These calculated values have been blurred a little, so none is exact

We ran approximate HSE06 on a nearest-neighbor pair of phosphorus replacing a silicon atom and carbon on the silicon site in 4H-SiC (P63mc) and found that its transition level below conduction band (+1/-1) is 0.39 eV.
We ran approximate HSE06 on scandium in place of one zirconium atom beside a germanium atom occupying a zirconium site in monoclinic ZrO2 (P21/c) and found that its depth of the 0/-1 level below the CBM is 4.15 eV.
We ran approximate HSE06 on tantalum replacing a hafnium atom paired with an Y_Hf substitution in o-HfO2 (Pca21) (remark: some electrons of Ta_Hf–Y_Hf(-4) may be the host's own; some electrons of Ta_Hf–Y_Hf(-5) may be the host's own; Ta_Hf–Y_Hf(-5) may not be converged) and found that its -4/-5 level below the conduction band minimum is 0.72 eV.
When a nearest-neighbor pair of Te at a Si site and a Sn atom occupying a Si site in c-Si is calculated with approximate HSE06, the E_C − ε(+2/+1) is 0.3 eV.
We ran approximate HSE06 on a complex of the Ga monovacancy and substitutional Te on the Sb site at nearest-neighbour separation in GaSb-I and found that its ε(0/-1) measured down from the conduction band edge is 0.8 eV.
When Mg in place of one Sc atom in bixbyite Sc2O3 is calculated with approximate HSE06 (remark: the host may rearrange around Mg_Sc(+1)), the +1/0 thermodynamic level below the CBM is 5.5 eV.
When the N_P-Si_Ga complex in 3C-GaP is calculated with approximate HSE06, the charge transition level (0/-1) below the conduction band minimum is 0.36 eV.
We ran approximate HSE06 on a vacancy of O next to a vacancy of O in periclase (MgO) and found that its transition level below conduction band (+1/0) is 2.27 eV.